Within ML-r2SCAN+rVV10, a (101)-oriented surface of YScS<sub>3</sub> (Pm) is found to have a surface energy of 0.85 J/m^2. A (0001)-oriented surface of Y<sub>3</sub>Th<sub>6</sub>N<sub>8</sub> (P-31m) was studied in ML-r²SCAN, where its surface energy equals 1.29 J/m^2. A (010)-oriented surface of Ta<sub>4</sub>Ga<sub>2</sub>C (Pbam) was studied in ML-r²SCAN, where its surface energy equals 2.52 J/m^2. Within ML-r2SCAN+rVV10, the (001) surface of CrMoH2O2 (Pmc21) is found to have a surface energy of 1.33 J/m^2.